Estimates for ideal, clean interfaces

1. Mo₃Ge (111) (Pm-3n) grown on ThNi₂ (0001) (P6/mmm): ML-r²SCAN+rVV10 work of separation 5.08 J/m²
2. NiMnSb (110) (F-43m) grown on Cr₃C₂ (100) (Pnma): ML-r²SCAN+rVV10 work of separation 3.4 J/m²
3. NiB (111) (Cmcm) grown on Hf₅Si₃ (10-10) (P6₃/mcm): ML-r²SCAN+rVV10 work of separation 4.2 J/m²
4. P63/mmc Zr2InN(0001) on R-3c AlF3(0001): ML-r²SCAN+rVV10 (remark: this method failed a lab check: work of separation) work of separation 1.77 J/m²